Surrogate-model predictions

We ran ML-estimated HSE06 on Al at a Si site beside an Al atom occupying a Si site in 4H-SiC (remark: shallow levels aren't counted) and found that its transition level for -1/-2 relative to the VBM is 0.83 eV.
We ran surrogate HSE06 on the nearest-neighbour configuration of the As-on-Al substitution and Al at an interstitial site in α-Al2O3 (remark: shallow levels aren't counted) and found that its -1/-2 level relative to the VBM is 7.66 eV.
We ran ML-predicted HSE06 on the first-neighbour pair formed by substitutional W on the Hf site and W at a site normally held by Hf in monoclinic HfO2 in P21/c (remark: shallow levels aren't counted) and found that its ε(0/-1) referenced to the valence band edge is 4.79 eV.
When F on N's site next to P on N's site in h-BN in P63/mmc is calculated with estimated HSE06 (remark: shallow levels aren't counted), the ε(-1/-2) referenced to the valence band edge is 5.18 eV.
We ran estimated HSE06 on a nearest-neighbor pair of a S_O substitution and P at a Si site in quartz (SiO2) in P3221 (remark: shallow levels aren't counted) and found that its ε(+1/-1) − E_V is 5.55 eV.
When a vacancy left by a missing Ga atom next to a single F interstitial in zinc-blende GaAs is calculated with ML-predicted HSE06 (remark: shallow levels aren't counted), the ε(-2/-3) referenced to the valence band edge is 1.17 eV.
We ran ML-estimated HSE06 on a Be_Al substitution paired with an extra, interstitial N atom in wurtzite AlN (remark: shallow levels aren't counted) and found that its transition level above valence band (+1/0) is 1.36 eV.
When a nearest-neighbor pair of an extra, interstitial cobalt atom and gallium on the zirconium site in monoclinic ZrO2 is calculated with surrogate HSE06 (remark: shallow levels aren't counted), the transition level for +2/+1 relative to the VBM is 1.56 eV.